Machine-learning estimates, not calculations

Crystal & Functional & Remark & Work of separation [J/m²] \\
\hline
BaMoO$_{3}$ (100) (Pm$\bar{3}$m)/Mo$_{3}$Te$_{4}$ (01$\bar{1}$2) (R$\bar{3}$) stack & surrogate r²SCAN+rVV10 & - & 0.9 \\
Cd (0001) deposited on NbSi$_{2}$ (0001) (C40 type) & surrogate r²SCAN+rVV10 & this method has passed no lab check, and failed one on pairs that react & 1.9 \\
Nb$_{5}$Si$_{3}$ (101) (I4/mcm)/MoO$_{2}$ (10$\bar{1}$) (P2$_{1}$/c) stack & surrogate r²SCAN+rVV10 & - & 2.6 \\
Ti$_{3}$SiC$_{2}$ (0001) (P6$_{3}$/mmc)/Ti$_{3}$AlC$_{2}$ (0001) (P6$_{3}$/mmc) stack & surrogate r²SCAN+rVV10 & - & 5.9 \\